4H-SiC covered by Y0.9Zr0.1O1.55 by ML-r2SCAN with hybrid band edges (remark: a learned potential made the glass; this method failed a lab check) → conduction band offset (Y0.9Zr0.1O1.55 relative to 4H-SiC) -0.04 eV
O17 Ra4 S6 Si1 (space group Pc, #7) by ML-DFT-r2SCAN → low-frequency dielectric constant 8.6
Nb, Rh at infinite dilution by ML-DFT-r2SCAN → solution enthalpy referenced to the pure solute element -1.41 eV
In1 O8 Rb2 Ru2 (space group Pmma, #51), at 300 K by ML-DFT-r2SCAN → lattice thermal conductivity κl in the absence of isotopic disorder 1.94 W m-1 K-1
U3N5 (space group P63/mmc), (10-11) surface by ML-DFT-r2SCAN → E_surf 1.39 J/m2
amorphous SiO2/HfO2 with an oxide layer of 50% C and 50% Po by ML-DFT-r2SCAN (remark: a learned potential made the glass; this method failed a lab check; the HfO2 is largely crystalline) → threshold voltage shift ΔVth -1.011 V
Ba5 Ga1 In1 (space group P4/mmm, #123) by ML-PBEsol with spin–orbit coupling → ρ(300 K) 126 μΩ-cm
In0.3125Ga0.6875Sb/In0.8125Al0.1875As0.75Sb0.25 on InAs(001) by ML-HSE06 with spin–orbit coupling (remark: this method failed a lab check) → valence band lineup (In0.3125Ga0.6875Sb measured from In0.8125Al0.1875As0.75Sb0.25) 0.57 eV
B1 S9 W1 Y3 (space group P-42_1m, #113) by ML-DFT-r2SCAN (remark: without LO-TO splitting) → highest optical phonon frequency at Γ 835 cm-1
O5 Pb3 Ti1 (space group P2_1, #4) by ML-r2SCAN+rVV10 → compression modulus 35.1 GPa
In0.6875Al0.1875Ga0.125As0.6875P0.3125/MgSe0.6875Te0.3125 on InAs(001) by ML-HSE06 with spin–orbit coupling (remark: this method failed a lab check) → conduction band lineup (MgSe0.6875Te0.3125 measured from In0.6875Al0.1875Ga0.125As0.6875P0.3125) 1.03 eV
tetragonal TaO2 (100)/rhombohedral ZnGeO3 (0001) junction by ML-r2SCAN+rVV10 (remark: this method failed a lab check) → work of separation per unit area 0.51 J/m2